Surrogate-model predictions

hexagonal GaN, interstitial C next to interstitial N
functional: estimated HSE06
binding energy at E_F = the valence band's top: 0.25 eV

SiGe, ordered as zinc blende (the real alloy is random), nearest-neighbor pair of substitutional Ga on the Ge sublattice and B on the Ge site
functional: ML-predicted HSE06
defect-pair binding energy for B_Ge(-1) + Ga_Ge(-1) → B_Ge–Ga_Ge(-2): -0.29 eV

zinc-blende GaAs, F_As substitution next to interstitial N
functional: surrogate HSE06
binding energy (positive if they attract) (F_As(0) + N_i(-1) → F_As–N_i(-1)): 1.62 eV

alpha-quartz SiO2 [P3221], Sn on Si's site next to Y on Si's site
functional: surrogate HSE06
binding energy (positive if they attract) (Sn_Si(0) + Y_Si(-1) → Sn_Si–Y_Si(-1)): -0.08 eV